Estimates, from a fitted model

compound | ML-estimated highest phonon frequency ω_max [cm⁻¹]
AuOP is 916
Sn0.0178Al0.8722Ga2 is 277
Na$_{0.5}$K$_{1.5}$B$_{29}$ is 1239
Hf$_{3}$Sr$_{2}$O$_{8}$ is 750
CuS$_{2}$Cl is 429
Cr$_{2}$YHO$_{5}$ is 1489
KInC$_{2}$N$_{2}$ is 2122
K<sub>3</sub>RbCr<sub>2</sub>O<sub>8</sub> (space group P-3m1, no. 164) is 950
RbSeCAs is 1434
Al$_{2}$Na$_{8}$Se$_{7}$ is 380
AgBiTa$_{2}$As$_{6}$ is 266
Ti$_{0.9}$Hf$_{0.1}$O$_{2}$ is 836
SnBi$_{2}$S$_{4}$ (space group #166) is 272
V$_{4}$S$_{9}$ is 429
Al$_{3}$GdGa$_{4}$O$_{12}$ is 813
AgNaN$_{2}$ is 1389
Na$_{2}$Ni$_{0.5}$Pd$_{0.5}$C$_{2}$ is 1841
Na$_{2}$CuTe$_{2}$O$_{8}$ is 825
EuAsS$_{4}$ is 454
Na$_{2}$Si$_{4}$O$_{9}$ is 1137
NdTlO3 is 566
WIn$_{2}$Ho$_{4}$O$_{12}$ is 797
Cu$_{1.96}$Ti$_{1.04}$Se$_{4}$ is 304
Pb$_{0.39}$Sn$_{0.61}$Te is 38.7
CaGe$_{2}$B$_{2}$O$_{8}$ is 1123
LuH$_{1.96}$N$_{0.018}$O$_{0.002}$ is 1249
SiSn$_{2}$ is 352
Hf$_{2}$CN$_{4}$ is 2157
Te4IrV is 254
CsBr0.7Cl0.3 is 102
Zn6S5Br2 is 359
Ta$_{2}$S$_{5}$ is 476